Q: What does ML-r2SCAN+rVV10 give for Be₂CuBS₄ (Pnma)?
A: The cohesive energy is 4.6 eV/atom.

Q: What does ML-DFT (r2SCAN) give for Nb2Ni2Pd4Ru5Rh6 (P63mc)?
A: The cohesive energy is 5.6 eV/atom.

Q: What does ML-DFT (r2SCAN) give for Y₂Sb₃Ru₃O₁₂ (I4̄2m)?
A: The cohesive energy is 5.3 eV/atom.

Task: estimate the ML-DFT (r2SCAN) result for La₅CS₄ (P4/nmm).
Answer: cohesive energy 5.9 eV/atom